Within ML-r2SCAN+rVV10 with HSE06 band edges, Pd (110)/single-layer antimonene (remark: this method failed a lab check) is found to have an n-type barrier height of 1.03 eV.